Machine-learning estimates for known or invented materials.

With ML-HSE06, we obtain for chlorine on the fluorine site (Cl_F) in trigonal dilithium hexafluorozirconate (remark: further charges may be stable) a transition level above valence band (+1/0) of 2.2 eV.
With ML-r²SCAN+rVV10, we obtain for monolayer Bi2Se3 on Nb(110) a unrelaxed work of separation of 5.3 J/m².
With ML-HSE06, we obtain for triclinic C21O [P-1, triclinic] a predicted band gap of 0.1 eV.
Calculations on the (010) facet of orthorhombic YBi (yttrium monobismuthide) [Cmcm, orthorhombic] with ML-r²SCAN+rVV10 yield a work function of 3.9 eV.